Predictions of a model fitted to DFT (not simulated directly)

formula, functional, n-type Schottky barrier [eV]
HfGeO4(112) with a Cu3Au(111) overlayer, ML-r2SCAN+rVV10 with HSE06 band edges, 3.1